Properties predicted by machine learning for possibly hypothetical materials (not simulated directly):

amorphous Y0.9Ti0.1O1.55 on InGaAs2 by ML-r²SCAN with hybrid band edges (remark: a learned potential made the glass; this method failed a lab check) → conduction-edge offset (Y₀.₉Ti₀.₁O₁.₅₅ relative to InGaAs₂) 2.6 eV
a-B₀.₇P₀.₃O₁.₈/InAs stack by ML-r²SCAN with hybrid band edges (remark: a learned potential made the glass; this method failed a lab check) → conduction-edge offset (B₀.₇P₀.₃O₁.₈ relative to InAs) 5.1 eV
amorphous Nb2Si2O9 on InAs by ML-r²SCAN with hybrid band edges (remark: a learned potential made the glass; this method failed a lab check) → conduction-edge offset (Nb₂Si₂O₉ relative to InAs) 2.6 eV
a-Si₀.₆Hf₀.₄O₁.₄₅N₀.₃₆/4H-SiC stack by ML-r²SCAN with hybrid band edges (remark: a learned potential made the glass; this method failed a lab check) → conduction-edge offset (Si₀.₆Hf₀.₄O₁.₄₅N₀.₃₆ relative to 4H-SiC) 1.6 eV
amorphous La0.9Sc0.1O1.5 on Ga2AsP by ML-r²SCAN with hybrid band edges (remark: a learned potential made the glass; this method failed a lab check) → conduction-edge offset (La₀.₉Sc₀.₁O₁.₅ relative to Ga₂AsP) 1.5 eV
a-Nb₀.₅Sc₀.₅O₁.₂₂N₀.₅₂/InAs stack by ML-r²SCAN with hybrid band edges (remark: a learned potential made the glass; this method failed a lab check) → conduction-edge offset (Nb₀.₅Sc₀.₅O₁.₂₂N₀.₅₂ relative to InAs) 1.9 eV
a-Al₀.₉Mg₀.₁O₁.₀₅N₀.₂₆/GaN stack by ML-r²SCAN with hybrid band edges (remark: a learned potential made the glass; this method failed a lab check) → conduction-edge offset (Al₀.₉Mg₀.₁O₁.₀₅N₀.₂₆ relative to GaN) 2.0 eV
a-Sc₂O₃/GaN stack by ML-r²SCAN with hybrid band edges (remark: a learned potential made the glass; this method failed a lab check) → conduction-edge offset (Sc₂O₃ relative to GaN) 1.7 eV
a-Y₀.₆B₀.₄O₁.₂₉N₀.₁₄/GaN stack by ML-r²SCAN with hybrid band edges (remark: a learned potential made the glass; this method failed a lab check) → conduction-edge offset (Y₀.₆B₀.₄O₁.₂₉N₀.₁₄ relative to GaN) 2.2 eV
a-Lu₀.₉Ti₀.₁O₁.₅₅/Ga₂AsP stack by ML-r²SCAN with hybrid band edges (remark: a learned potential made the glass; this method failed a lab check) → conduction-edge offset (Lu₀.₉Ti₀.₁O₁.₅₅ relative to Ga₂AsP) 1.5 eV
amorphous Sn0.6Zr0.4O1.8 on 4H-SiC by ML-r²SCAN with hybrid band edges (remark: a learned potential made the glass; this method failed a lab check) → conduction-edge offset (Sn₀.₆Zr₀.₄O₁.₈ relative to 4H-SiC) -1.1 eV
a-Ta₀.₉B₀.₁O₂.₄/GaN stack by ML-r²SCAN with hybrid band edges (remark: a learned potential made the glass; this method failed a lab check) → conduction-edge offset (Ta₀.₉B₀.₁O₂.₄ relative to GaN) 1.3 eV
amorphous B0.7Si0.3O1N0.43 on 4H-SiC by ML-r²SCAN with hybrid band edges (remark: a learned potential made the glass; this method failed a lab check) → conduction-edge offset (B₀.₇Si₀.₃O₁N₀.₄₃ relative to 4H-SiC) 3.4 eV
a-Hf₀.₉Sc₀.₁O₁.₉₅/1L WSe₂ stack by ML-r²SCAN with hybrid band edges (remark: a learned potential made the glass; this method failed a lab check) → conduction-edge offset (Hf₀.₉Sc₀.₁O₁.₉₅ relative to WSe₂) 1.6 eV
a-Ta₀.₉Nb₀.₁O₂.₁₄N₀.₂₄/1L MoSe₂ stack by ML-r²SCAN with hybrid band edges (remark: a learned potential made the glass; this method failed a lab check) → conduction-edge offset (Ta₀.₉Nb₀.₁O₂.₁₄N₀.₂₄ relative to MoSe₂) 0.4 eV
amorphous Ca2La2O5 on monolayer MoTe2 by ML-r²SCAN with hybrid band edges (remark: a learned potential made the glass; this method failed a lab check) → conduction-edge offset (Ca₂La₂O₅ relative to MoTe₂) 3.0 eV